Learned estimates of DFT results for known or invented materials (not simulated directly):

Calculations on Cu2TaS4 (space group I-42m) with ML-r²SCAN yield a DOS at E_F of 0.61 per eV per atom.
With ML-r²SCAN, we obtain for MgZrPtZn (space group F-43m) a DOS at E_F of 0.459 per eV per atom.
With ML-r²SCAN, we obtain for La2NbTl (space group Cmcm) a DOS at E_F of 0.86 per eV per atom.
With ML-r²SCAN, we obtain for V4SiB2S (space group P-6m2) a DOS at E_F of 0.508 per eV per atom.